Estimates, from a fitted model

# ML-estimated Debye temperature [K]; ML-estimated thermal conductivity k [W m⁻¹ K⁻¹]; ML-estimated bulk modulus [GPa]; ML-estimated highest zone-center phonon frequency [cm⁻¹]
VFe6Tl6: 219 5.5 81 253
Sb2H6Ru: 241 3.60 26.8 2268
PrB2: 539 28.2 137 645
SrGa0.47Al0.53Ge: 281 11.9 51 338
Mn2.56Hf0.1Rh5B2: 358 13.0 215 492
BaWS0.2O3.8: 254 1.85 57 969
P63/mcm La3Zr0.3Ti0.7Sb5: 232 8.3 66 214
LuMnC: 339 7.5 131 600
SrCu2As1.74Sb0.26: 232 12.4 64 204
LuMnSbO: 234 3.21 70 414
GaPd3: 304 38.7 171 222
Co1.0625I0.1875Ge: 366 11.6 129 337
SrCr2Sb2: 214 15.7 51 234
TaFeIrTi0.08Al0.92: 371 11.8 250 359